# Values estimated by a neural network for possibly hypothetical materials

compound, space group, theory, estimated VBM–CBM gap [eV]
Cu2PdF8, P2_1/c, ML-HSE06, 3.17
Cs5NaIn4Hg3F24, P-62m, ML-HSE06, 4.66
Sn3GeTe4, P4/mmm, ML-HSE06, 0.15
Cs3TiGeCl8, P2_1/m, ML-GW (G0W0 from r2SCAN), 3.07
C10H18O4S2, P2_1/c, ML-HSE06, 5.90
LiMn3Fe3Ag2F18, P321, ML-HSE06, 2.74
TlGd(SeO4)2, P-3m1, ML-HSE06, 5.66
K2SiN2, Ibam, ML-HSE06, 3.33